## Ta4Ti2NbB3Pt [R-3m]
ML-DFT (r2SCAN) results
imaginary part of the interband dielectric function at 1 eV: 43.0

## VCoSi4 [C2/m]
ML-DFT (r2SCAN) results
imaginary part of the interband dielectric function at 1 eV: 17.8

## Ti3Ni12As [P4/mmm]
ML-DFT (r2SCAN) results
imaginary part of the interband dielectric function at 1 eV: 46.8

## Mg4Pd2Zn3 [C2/m]
ML-DFT (r2SCAN) results
imaginary part of the interband dielectric function at 1 eV: 32.5

## Ba4CaLaFe4 [P4/mbm]
ML-DFT (r2SCAN) results
imaginary part of the interband dielectric function at 1 eV: 25.1

## BaMg6Zn2 [P4/mmm]
ML-DFT (r2SCAN) results
imaginary part of the interband dielectric function at 1 eV: 34.9

## OCu2Pt [P4/mmm]
ML-DFT (r2SCAN) results
imaginary part of the interband dielectric function at 1 eV: 18.8

## HfZnGa [P-6m2]
ML-DFT (r2SCAN) results
imaginary part of the interband dielectric function at 1 eV: 20.9

## Sc2Zn10In2Ga7Ag [F-43m]
ML-DFT (r2SCAN) results
imaginary part of the interband dielectric function at 1 eV: 79

## Mn9Co4Ga11 [Cmmm]
ML-DFT (r2SCAN) results
imaginary part of the interband dielectric function at 1 eV: 34.7

## BaMg2Al6 [Immm]
ML-DFT (r2SCAN) results
imaginary part of the interband dielectric function at 1 eV: 27.7

## CaAg4SiP2 [P4/mmm]
ML-DFT (r2SCAN) results
imaginary part of the interband dielectric function at 1 eV: 12.1

## Hf6ReO [R-3]
ML-DFT (r2SCAN) results
imaginary part of the interband dielectric function at 1 eV: 33.2

## TlSr6Mg2 [C2/m]
ML-DFT (r2SCAN) results
imaginary part of the interband dielectric function at 1 eV: 26.0

## Ta3Ni [Cmcm]
ML-DFT (r2SCAN) results
imaginary part of the interband dielectric function at 1 eV: 52.9

## Sc3O2Se2 [R-3m]
ML-DFT (r2SCAN) results
imaginary part of the interband dielectric function at 1 eV: 4.34

## Tb6ZnNiGe4H10 [P3m1]
ML-DFT (r2SCAN) results
imaginary part of the interband dielectric function at 1 eV: 15.2

## Sr2Ni3AuGa4 [P-31m]
ML-DFT (r2SCAN) results
imaginary part of the interband dielectric function at 1 eV: 31.5

## ScMo2 [P6_3/mmc]
ML-DFT (r2SCAN) results
imaginary part of the interband dielectric function at 1 eV: 50.8

## La2ZnIr [Fm-3m]
ML-DFT (r2SCAN) results
imaginary part of the interband dielectric function at 1 eV: 29.0

## Sr4PtBr4 [C2/m]
ML-r²SCAN+rVV10 results
imaginary part of the interband dielectric function at 1 eV: 2.52

## AgPt2GaAl [P2_1/m]
ML-DFT (r2SCAN) results
imaginary part of the interband dielectric function at 1 eV: 29.9

## CaIrMgSi2 [I-4m2]
ML-DFT (r2SCAN) results
imaginary part of the interband dielectric function at 1 eV: 25.4

## YAu [Pnma]
ML-DFT (r2SCAN) results
imaginary part of the interband dielectric function at 1 eV: 39.1